- amorphous Zr67Zn33 oxynitride with 85% N: ML-r²SCAN with HSE06's shift (remark: a learned potential made the glass; this method failed a lab check) predicted Tauc gap 2.63 eV
- amorphous La$_{16.6}$Si$_{16.2}$Al$_{9.8}$O$_{28.7}$N$_{28.7}$: ML-r²SCAN with HSE06's shift (remark: a learned potential made the glass; this method failed a lab check) predicted Tauc gap 3.95 eV
- amorphous S-Bi-Zn (30 at.% Bi and 16 at.% Zn, balance S): ML-r²SCAN with HSE06's shift (remark: a learned potential made the glass; this method failed a lab check) predicted Tauc gap 1.68 eV
- amorphous Ge-Te (46 at.% Te, balance Ge): ML-r²SCAN with HSE06's shift (remark: a learned potential made the glass; this method failed a lab check) predicted Tauc gap 0.34 eV
- amorphous aluminum zirconium titanium lanthanum oxide (Al$_{0.45}$Zr$_{0.31}$Ti$_{0.17}$La$_{0.07}$O$_{1.74}$): ML-r²SCAN with HSE06's shift (remark: a learned potential made the glass; this method failed a lab check) predicted Tauc gap 4.47 eV
- amorphous Se-Zn-Sb (15 at.% Zn and 5 at.% Sb, balance Se): ML-r²SCAN with HSE06's shift (remark: a learned potential made the glass; this method failed a lab check) predicted Tauc gap 1.31 eV
- amorphous Fe-Ge-Se (31 at.% Ge and 7 at.% Se, balance Fe): ML-r²SCAN with HSE06's shift (remark: a learned potential made the glass; this method failed a lab check) predicted Tauc gap 2.52 eV
- amorphous zirconium aluminum lanthanum titanium oxide (Zr$_{0.32}$Al$_{0.31}$La$_{0.27}$Ti$_{0.1}$O$_{1.71}$): ML-r²SCAN with HSE06's shift (remark: a learned potential made the glass; this method failed a lab check) predicted Tauc gap 4.71 eV
- amorphous Te-As-Se (11 at.% As and 10 at.% Se, balance Te): ML-r²SCAN with HSE06's shift (remark: a learned potential made the glass; this method failed a lab check) predicted Tauc gap 0.57 eV
- amorphous Si$_{27.2}$Zr$_{9.1}$O$_{46.6}$N$_{17.2}$: ML-r²SCAN with HSE06's shift (remark: a learned potential made the glass; this method failed a lab check) predicted Tauc gap 4.17 eV
- amorphous Ge-Mg-Se-In (29 at.% Mg, 28 at.% Se and 9 at.% In, balance Ge): ML-r²SCAN with HSE06's shift (remark: a learned potential made the glass; this method failed a lab check) predicted Tauc gap 1.19 eV
- amorphous Zr52Pd30Si18 oxide: ML-r²SCAN with HSE06's shift (remark: a learned potential made the glass; this method failed a lab check) predicted Tauc gap 3.84 eV